Surrogate-model predictions

Compound  Theory  Remark  Work of separation [J/m^2]
Ag (100)/TiSi₂ (001) [Cmcm]  ML-predicted r2SCAN+rVV10  -  2.06
CoGe₂ (111)/Mo₂B (001)  ML-predicted r2SCAN+rVV10  -  4.01
P3121 AlPO4(0001) on Fdd2 PdF4(100)  ML-predicted r2SCAN+rVV10  -  1.25
TiSb₂ (101)/SiTe₂ (0001)  ML-predicted r2SCAN+rVV10  -  0.85
C2/m TiO(001) on I4/mcm Ba3SiO5(110)  ML-predicted r2SCAN+rVV10  this method failed a lab check: work of separation  2.01
Co₂B (110)/AgLaOS (001)  ML-predicted r2SCAN+rVV10  this method failed a lab check: work of separation  2.61
Fd-3m Bi2Ru2O7(100) on Fd-3m Ca2Ta2O7(100)  ML-predicted r2SCAN+rVV10  this method failed a lab check: work of separation  1.64
CuTe (001)/TaSi₂ (10-11)  ML-predicted r2SCAN+rVV10  -  0.95